amorphous Hf47Si20Ge16Nb17 oxide by ML-r2SCAN with HSE06's shift (remark: a learned potential made the glass; this method failed a lab check) -> estimated band gap energy by the Tauc method 4.61 eV
TiO2-doped GeO2 glass (20 mol% TiO2) by ML-r2SCAN with HSE06's shift (remark: a learned potential made the glass; this method failed a lab check) -> estimated band gap energy by the Tauc method 4.91 eV